According to ML-r²SCAN+rVV10 with HSE06 band edges, an As antisite on the Te site in K2AsTe3 (P21/c) (at the allowed chemical potentials that minimize its formation energy) (remark: further charges may be stable) has a ΔHf (EF = E_VBM + Eg/2) of 0.6 eV.
At the ML-r²SCAN with HSE06 band edges level, Zr on La's site in SrLaInO4 (Pca21) (in the growth that favours it most) (remark: further charges may be stable) shows a ΔHf (EF = E_VBM + Eg/2) of 0.8 eV.
According to ML-r²SCAN+rVV10 with HSE06 band edges, substitutional Pm on the Zn site in InZn2AgTe4 (I-42m) (at the allowed chemical potentials that minimize its formation energy) (remark: further charges may be stable) has a ΔHf (EF = E_VBM + Eg/2) of 1.7 eV.
At the ML-r²SCAN+rVV10 with HSE06 band edges level, N on Se's site in SrGa2Se4 (Cc) (in the growth that favours it most) (remark: further charges may be stable) shows a ΔHf (EF = E_VBM + Eg/2) of 1.8 eV.
According to ML-r²SCAN+rVV10 with HSE06 band edges, an interstitial H atom in ordered Cd0.5Zn0.5Te (I-42d) (at the allowed chemical potentials that minimize its formation energy) (remark: further charges may be stable) has a ΔHf (EF = E_VBM + Eg/2) of 2.1 eV.
At the ML-r²SCAN with HSE06 band edges level, substitutional Si on the B site in Ga7BN8 (Cm) (at the allowed chemical potentials that minimize its formation energy) (remark: further charges may be stable) shows a ΔHf (EF = E_VBM + Eg/2) of -1.0 eV.
According to ML-r²SCAN with HSE06 band edges, substitutional Ti on the Al site in Al2Ca4Si2O11 (C2) (at the allowed chemical potentials that minimize its formation energy) (remark: further charges may be stable) has a ΔHf (EF = E_VBM + Eg/2) of 0.0 eV.
According to ML-r²SCAN with HSE06 band edges, a Se self-interstitial in AlLiSe2 (P-4m2) (at the allowed chemical potentials that minimize its formation energy) (remark: further charges may be stable) has a ΔHf (EF = E_VBM + Eg/2) of 1.5 eV.
According to ML-r²SCAN+rVV10 with HSE06 band edges, substitutional Er on the Au site in AuK5P2 (P63/mmc) (at the allowed chemical potentials that minimize its formation energy) (remark: further charges may be stable) has a ΔHf (EF = E_VBM + Eg/2) of 3.1 eV.
At the ML-r²SCAN+rVV10 with HSE06 band edges level, Mn vacancy in Zn2MnSiTe2S2 (I-42m) (in the growth that favours it most) (remark: further charges may be stable) shows a ΔHf (EF = E_VBM + Eg/2) of 0.4 eV.
At the ML model of the study of a defect (r²SCAN, against HSE06's band edges) level, substitutional Li on the Y site in Y2Ba2O5 (P21/c) (remark: further charges may be stable) shows a mid-gap defect formation energy in the most favourable chemical-potential limit of 0.2 eV.
At the ML-r²SCAN+rVV10 with HSE06 band edges level, substitutional Mg on the Cu site in Bi4Cu3La3 (I-43d) (at the allowed chemical potentials that minimize its formation energy) (remark: further charges may be stable) shows a ΔHf (EF = E_VBM + Eg/2) of 1.3 eV.
According to ML-r²SCAN with HSE06 band edges, substitutional Tb on the Y site in YBa2SbO6 (Fm-3m) (at the allowed chemical potentials that minimize its formation energy) (remark: further charges may be stable) has a ΔHf (EF = E_VBM + Eg/2) of -0.2 eV.
According to ML-r²SCAN with HSE06 band edges, an interstitial Al atom in c-BN (at the allowed chemical potentials that minimize its formation energy) (remark: further charges may be stable) has a ΔHf (EF = E_VBM + Eg/2) of 8.5 eV.
At the ML-r²SCAN with HSE06 band edges level, Se on As's site in Y2BeIn4As4Se4 (R3m) (in the growth that favours it most) (remark: further charges may be stable) shows a ΔHf (EF = E_VBM + Eg/2) of 0.1 eV.
According to ML-r²SCAN+rVV10 with HSE06 band edges, a C antisite on the F site in Gd2CF2 (P-3m1) (at the allowed chemical potentials that minimize its formation energy) (remark: further charges may be stable) has a ΔHf (EF = E_VBM + Eg/2) of 2.0 eV.
At the ML-r²SCAN with HSE06 band edges level, substitutional F on the S site in Hg4O3S (P-43m) (at the allowed chemical potentials that minimize its formation energy) (remark: further charges may be stable) shows a ΔHf (EF = E_VBM + Eg/2) of 0.0 eV.
According to ML-r²SCAN with HSE06 band edges, substitutional Mn on the Hf site in HfLi8O6 (R-3) (at the allowed chemical potentials that minimize its formation energy) (remark: further charges may be stable) has a ΔHf (EF = E_VBM + Eg/2) of 0.2 eV.
According to an ML model of the study of a defect (r²SCAN, against HSE06's band edges), an interstitial Br atom in ordered Ba0.5Sr0.5O (R-3m) (remark: further charges may be stable) has a mid-gap defect formation energy in the most favourable chemical-potential limit of 4.7 eV.
At the ML model of the study of a defect (r²SCAN, against HSE06's band edges) level, an interstitial H atom in ZrBa2O4 (I4/mmm) (remark: further charges may be stable) shows a mid-gap defect formation energy in the most favourable chemical-potential limit of 0.6 eV.
At the ML-r²SCAN with HSE06 band edges level, substitutional Al on the Zn site in ZnP2S6 (C2/c) (at the allowed chemical potentials that minimize its formation energy) (remark: further charges may be stable) shows a ΔHf (EF = E_VBM + Eg/2) of 0.9 eV.
According to ML-r²SCAN with HSE06 band edges, substitutional Fe on the Mg site in ZnMg2S3 (Cc) (at the allowed chemical potentials that minimize its formation energy) (remark: further charges may be stable) has a ΔHf (EF = E_VBM + Eg/2) of 0.2 eV.
At the ML-r²SCAN with HSE06 band edges level, substitutional Ag on the Sr site in ScCuSrSe2S (Cmcm) (at the allowed chemical potentials that minimize its formation energy) (remark: further charges may be stable) shows a ΔHf (EF = E_VBM + Eg/2) of 0.4 eV.
At the ML-r²SCAN with HSE06 band edges level, substitutional Ba on the Rb site in ordered RbTe0.5S0.5 (Pnma) (at the allowed chemical potentials that minimize its formation energy) (remark: further charges may be stable) shows a ΔHf (EF = E_VBM + Eg/2) of 0.5 eV.
According to an ML model of the study of a defect (r²SCAN, against HSE06's band edges), interstitial H in GeSi3 (P-4m2) (remark: further charges may be stable) has a mid-gap defect formation energy in the most favourable chemical-potential limit of 2.1 eV.
According to ML-r²SCAN with HSE06 band edges, substitutional N on the O site in Nb3LiO8 (Cmcm) (at the allowed chemical potentials that minimize its formation energy) (remark: further charges may be stable) has a ΔHf (EF = E_VBM + Eg/2) of 2.7 eV.
According to ML-r²SCAN with HSE06 band edges, substitutional S on the P site in PN (P63mc) (at the allowed chemical potentials that minimize its formation energy) (remark: further charges may be stable) has a ΔHf (EF = E_VBM + Eg/2) of 2.6 eV.
According to ML-r²SCAN with HSE06 band edges, a Ra antisite on the Sc site in Sc2Ra3O6 (I4/mmm) (at the allowed chemical potentials that minimize its formation energy) (remark: further charges may be stable) has a ΔHf (EF = E_VBM + Eg/2) of 1.9 eV.
At the ML model of the study of a defect (r²SCAN+rVV10, against HSE06's band edges) level, interstitial Zn in AgMg2AlTe4 (I-42m) (remark: further charges may be stable) shows a mid-gap defect formation energy in the most favourable chemical-potential limit of 2.5 eV.
According to ML-r²SCAN with HSE06 band edges, a Si antisite on the Sr site in SrSiN2 (Pna21) (at the allowed chemical potentials that minimize its formation energy) (remark: further charges may be stable) has a ΔHf (EF = E_VBM + Eg/2) of 3.7 eV.
At the ML-r²SCAN+rVV10 with HSE06 band edges level, substitutional F on the S site in Ba3Sb2S7 (C2/c) (at the allowed chemical potentials that minimize its formation energy) (remark: further charges may be stable) shows a ΔHf (EF = E_VBM + Eg/2) of 1.1 eV.